# Predictions of a model fitted to DFT for real and hypothetical materials

When Mg6Zn12In3Fe2Ge10 in C2 is calculated with ML-r²SCAN, the Drude plasma energy (maximum over directions) is 2.1 eV.
We ran ML-r²SCAN on Sc8FeNi4Pd5Au2 in I4/mmm and found that its Drude plasma energy (maximum over directions) is 4.3 eV.
When Y4Pt3Sn in Pmm2 is calculated with ML-r²SCAN, the Drude plasma energy (maximum over directions) is 4.4 eV.
When Co4Zn8In in Pmm2 is calculated with ML-r²SCAN, the Drude plasma energy (maximum over directions) is 4.2 eV.
When Mg2Ru3PtGe4 in P-4m2 is calculated with ML-r²SCAN, the Drude plasma energy (maximum over directions) is 3.5 eV.
We ran ML-r2SCAN+rVV10 on Ba3InP in C2/m and found that its Drude plasma energy (maximum over directions) is 1.8 eV.
When Sr4BSe2S in I-4m2 is calculated with ML-r²SCAN, the Drude plasma energy (maximum over directions) is 1.5 eV.
We ran ML-r²SCAN on CaAlSn in Pnma and found that its Drude plasma energy (maximum over directions) is 4.3 eV.
We ran ML-r²SCAN on Y8CuAsSe4S4 in R-3m and found that its Drude plasma energy (maximum over directions) is 3.4 eV.
When MgNi6In in P4/mmm is calculated with ML-r²SCAN, the Drude plasma energy (maximum over directions) is 4.7 eV.
We ran ML-r2SCAN+rVV10 on Sn2Ag2YTe4 in C2/m and found that its Drude plasma energy (maximum over directions) is 2.9 eV.
We ran ML-r²SCAN on La6AuTi2 in P-62m and found that its Drude plasma energy (maximum over directions) is 2.3 eV.
When Sr2Zn3Ga3 in Immm is calculated with ML-r²SCAN, the Drude plasma energy (maximum over directions) is 5.3 eV.
When ZnFeCo in Imma is calculated with ML-r²SCAN, the Drude plasma energy (maximum over directions) is 6.2 eV.
We ran ML-r2SCAN+rVV10 on AgMnFeTe3 in P21/m and found that its Drude plasma energy (maximum over directions) is 2.1 eV.
When Ca5Bi3F in I4/mcm is calculated with ML-r²SCAN, the Drude plasma energy (maximum over directions) is 0.5 eV.
When Ca4Ni2Co3 in C2/m is calculated with ML-r²SCAN, the Drude plasma energy (maximum over directions) is 3.2 eV.
We ran ML-r²SCAN on YCu8Ca3 in R3m and found that its Drude plasma energy (maximum over directions) is 4.1 eV.
We ran ML-r²SCAN on La13Al6Ga8Cu5 in Cm and found that its Drude plasma energy (maximum over directions) is 1.9 eV.
When Y2CuAgRh2 in P3m1 is calculated with ML-r²SCAN, the Drude plasma energy (maximum over directions) is 3.6 eV.
When BaMg2Zn4 in I4/mmm is calculated with ML-r²SCAN, the Drude plasma energy (maximum over directions) is 4.9 eV.
When Sc5Mn2NiBi4Se6 in Cmcm is calculated with ML-r2SCAN+rVV10, the Drude plasma energy (maximum over directions) is 3.4 eV.
We ran ML-r²SCAN on Zr2Ta3Zn3 in Pmmm and found that its Drude plasma energy (maximum over directions) is 4.3 eV.
When Cr2FeP3 in P63/mmc is calculated with ML-r²SCAN, the Drude plasma energy (maximum over directions) is 2.4 eV.